# Learned estimates of DFT results for materials that may not exist

Crystal	Space group	System	Theory	Result
FeNa<sub>2</sub>O<sub>8</sub>RbV<sub>2</sub>	No. 4	-	ML-r²SCAN+U	predicted volume deformation potential of the minimum direct band gap 0.0 eV
rhombohedral ErIr7Pd3	R-3c	-	ML-DFT (r2SCAN)	average interband ε₂ between 800 and 2500 nm 81
Ga<sub>2</sub>La<sub>8</sub>O<sub>19</sub>Ti<sub>2</sub>	No. 6	-	ML-DFT (r2SCAN)	highest longitudinal piezoelectric constant e 1.0 C/m²
CoF<sub>6</sub>Na<sub>2</sub>Zn	No. 123	-	ML-r²SCAN+U	VB1–VB2 splitting in the spin channel of the VBM 0.02 eV
Br<sub>6</sub>KTl<sub>2</sub>Y	No. 4	-	ML-r²SCAN+U+rVV10	m<sub>h</sub>* (DOS) 3.2 mₑ
Ga<sub>4</sub>Ir<sub>3</sub>Sr	No. 123	-	ML-DFT (r2SCAN)	shear wave velocity 1.8 km s⁻¹
AlLa<sub>6</sub>Ni<sub>5</sub>	No. 65	-	ML-DFT (r2SCAN)	absorption cross section per unit volume of a small sphere in water from 400 to 700 nm 15 μm²/μm³
Cd3GaAgTe2S4	Pmn21	at 300 K	ML-DFT (r2SCAN)	phonon thermal conductivity κ<sub>ph</sub> in grains of size 100 nm 0.7 W m⁻¹ K⁻¹